- amorphous Si25.2Sc5.2Al4.5O65: ML-DFT (r2SCAN) (remark: a learned potential made the glass) ΔE_form -3.03 eV per atom
- amorphous GeSiS (atomic ratio Ge:Si:S = 33:14:53): ML-r²SCAN+D3 (remark: a learned potential made the glass) ΔE_form -0.32 eV per atom
- amorphous Al62Y24Sc8Se6 oxide: ML-DFT (r2SCAN) (remark: a learned potential made the glass) ΔE_form -3.28 eV per atom
- amorphous AlGeSbS (atomic ratio Al:Ge:Sb:S = 9:42:4:45): ML-r²SCAN+D3 (remark: a learned potential made the glass) ΔE_form -0.31 eV per atom
- amorphous SiSbSeS (atomic ratio Si:Sb:Se:S = 28:9:20:43): ML-r²SCAN+D3 (remark: a learned potential made the glass) ΔE_form -0.48 eV per atom
- amorphous Al–Ge–Ta–O–N (17.7 at.% Al, 15 at.% Ge, 5.8 at.% Ta, 43.1 at.% O and 18.5 at.% N): ML-DFT (r2SCAN) (remark: a learned potential made the glass) ΔE_form -2.13 eV per atom
- amorphous La–Si–O–N (19.7 at.% La, 18.2 at.% Si, 54.7 at.% O and 7.5 at.% N): ML-DFT (r2SCAN) (remark: a learned potential made the glass) ΔE_form -3.15 eV per atom
- amorphous AsS (atomic ratio As:S = 31:69): ML-r²SCAN+D3 (remark: a learned potential made the glass) ΔE_form -0.02 eV per atom
- amorphous GeSiAsSe (atomic ratio Ge:Si:As:Se = 9:12:8:71): ML-r²SCAN+D3 (remark: a learned potential made the glass) ΔE_form -0.19 eV per atom
- amorphous Y2O3-Sc2O3-Al2O3-SiO2 (24.6 mol% SiO2, 18.4 mol% Sc2O3 and 14 mol% Al2O3, balance Y2O3): ML-DFT (r2SCAN) (remark: a learned potential made the glass) ΔE_form -3.47 eV per atom
- amorphous Si–La–Al–O–N (22.2 at.% Si, 8.3 at.% La, 7.1 at.% Al, 52.4 at.% O and 10 at.% N): ML-DFT (r2SCAN) (remark: a learned potential made the glass) ΔE_form -2.81 eV per atom
- amorphous Si30.3Mg4.5O65.2: ML-DFT (r2SCAN) (remark: a learned potential made the glass) ΔE_form -2.91 eV per atom
- amorphous Si–La–Ti–O–N (31.79 at.% Si, 5.3 at.% La, 0.76 at.% Ti, 40.4 at.% O and 21.76 at.% N): ML-DFT (r2SCAN) (remark: a learned potential made the glass) ΔE_form -2.31 eV per atom
- amorphous Si15.3Sc11.6Ta7.2O65.9: ML-DFT (r2SCAN) (remark: a learned potential made the glass) ΔE_form -3.15 eV per atom
- amorphous Al15.6La15.2Si5Ta2.3O61.9: ML-DFT (r2SCAN) (remark: a learned potential made the glass) ΔE_form -3.37 eV per atom
- amorphous GeS (atomic ratio Ge:S = 28:72): ML-r²SCAN+D3 (remark: a learned potential made the glass) ΔE_form -0.22 eV per atom
- amorphous Si18.8La12Al5.4O63.8: ML-DFT (r2SCAN) (remark: a learned potential made the glass) ΔE_form -3.24 eV per atom
- amorphous Al20Mg17.9Si4.7O57.4: ML-DFT (r2SCAN) (remark: a learned potential made the glass) ΔE_form -3.00 eV per atom
- amorphous Ge27.9Sr6.8Al1.1O64.2: ML-DFT (r2SCAN) (remark: a learned potential made the glass) ΔE_form -2.32 eV per atom
- amorphous GeSiS (atomic ratio Ge:Si:S = 13:20:67): ML-r²SCAN+D3 (remark: a learned potential made the glass) ΔE_form -0.47 eV per atom
- amorphous Y–Si–O–N (25.9 at.% Y, 14.6 at.% Si, 42.2 at.% O and 17.2 at.% N): ML-DFT (r2SCAN) (remark: a learned potential made the glass) ΔE_form -2.89 eV per atom
- amorphous Al24.3Ta9.4Sc2.5O63.8: ML-DFT (r2SCAN) (remark: a learned potential made the glass) ΔE_form -3.10 eV per atom
- amorphous Ge22.26Mg13.44Al1.92Sr0.77O61.61: ML-DFT (r2SCAN) (remark: a learned potential made the glass) ΔE_form -2.42 eV per atom
- amorphous GaAsTeS (atomic ratio Ga:As:Te:S = 11:39:14:36): ML-r²SCAN+D3 (remark: a learned potential made the glass) ΔE_form -0.15 eV per atom
- amorphous Si14.1Ti9.9Al7.7Y3.5O64.8: ML-DFT (r2SCAN) (remark: a learned potential made the glass) ΔE_form -3.09 eV per atom
- amorphous GeTeSe (atomic ratio Ge:Te:Se = 31:61:8): ML-r²SCAN+D3 (remark: a learned potential made the glass) ΔE_form 0.04 eV per atom
- amorphous Ge–Ta–Al–O–N (16.8 at.% Ge, 16.1 at.% Ta, 1.4 at.% Al, 45.4 at.% O and 20.4 at.% N): ML-DFT (r2SCAN) (remark: a learned potential made the glass) ΔE_form -1.95 eV per atom
- amorphous GaSiTe (atomic ratio Ga:Si:Te = 20:13:67): ML-r²SCAN+D3 (remark: a learned potential made the glass) ΔE_form -0.11 eV per atom
- amorphous SiAsSe (atomic ratio Si:As:Se = 20:6:74): ML-r²SCAN+D3 (remark: a learned potential made the glass) ΔE_form -0.22 eV per atom
- amorphous Si46S54: ML-r²SCAN+D3 (remark: a learned potential made the glass) ΔE_form -0.45 eV per atom
- amorphous Si70Y30 oxide: ML-DFT (r2SCAN) (remark: a learned potential made the glass) ΔE_form -3.17 eV per atom
- amorphous Si–Mg–Sc–O–N (28.9 at.% Si, 6.1 at.% Mg, 3 at.% Sc, 49 at.% O and 13 at.% N): ML-DFT (r2SCAN) (remark: a learned potential made the glass) ΔE_form -2.52 eV per atom